README: all listed values are machine-learned estimates of what the stated method would give and should not be cited as calculations or measurements. Some random noise has been added.

Property: association energy (neutral defects, positive means attraction); system: the (C<sub>O</sub>–Se<sub>O</sub>) defect complex in θ-aluminum oxide (C2/m); surrogate HSE06 value: about 0.54 eV.
According to surrogate r²SCAN, the relaxed separation work for the Nb (110)/GaN (10-10) interface after the addition of 8.4e14 atoms/cm² of carbon (remark: not checked against measurements) equals 1.6 J m⁻².
The surrogate HSE06 number for the association energy (energy cost of separating the pair) for neutral pair from neutral constituents of a complex of interstitial copper and a substitutional chlorine impurity at the oxygen site (Cu(i)–Cl(O)) in B4 ZnO is 0.0 eV.
Turning to C on O's site next to interstitial Nb in rutile TiO2 (P42/mnm), the surrogate HSE06 E$_{bind}$ (neutral defects, energy cost of separating the pair) amounts to 3.1 eV.
Method: surrogate r²SCAN; property: best-site segregation energy (interface minus semiconductor interior); structure: interstitial tantalum located at the Si (111)/TaNi2 (relaxed from COD 1522278) boundary (remark: an idealized interface); value: about -2.21 eV.
For the (La_Si–Ni_Si) defect complex in Si-I, the binding energy Eb (neutral pair from neutral constituents, isolated defects minus complex) expected from surrogate HSE06 is 2.20 eV.
In the case of hydrogen at an interstitial site adjacent to scandium at an interstitial site (H_i–Sc_i) in Si (silicon), the binding energy (positive if bound) for neutral pair from neutral constituents from surrogate HSE06 is 1.3 eV.
Method: surrogate HSE06; property: association energy (neutral defects, energy cost of separating the pair); structure: the (N_i–N_As) defect complex in zinc-blende GaAs; value: 1.2 eV.
